Estimates, from a fitted model

compound | ML-estimated highest Raman-active frequency [cm⁻¹]
Gd3Ho2P5 | 279
GaGeNd (I41md) | 250
MnCaO2 | 479
TbO10F4 | 1307
Ag4MoO5 | 791
Ti2V3La7O22 | 878
NaSr2ClO6 | 904
MgSc5O8 | 689
ZnN3Cl2 | 1532
SrAg3Si | 288
AgCl0.6Br0.4 | 127
Ge0.7Sb0.3 | 217
RbP2SeO3F5 | 1157
Sc3C2 | 545
InCdO3 | 600
Pr2SO6 | 1114